Surrogate-model predictions

| crystal | theory | work of separation [J/m²] |
|---|---|---|
| tetragonal TaO2(100) on a tetragonal Ti5Se4(100) substrate | ML-estimated r2SCAN+rVV10 | 1.3 |
| orthorhombic YGe3(001) on a hexagonal NiAs(10-11) substrate | ML-estimated r2SCAN+rVV10 | 2.1 |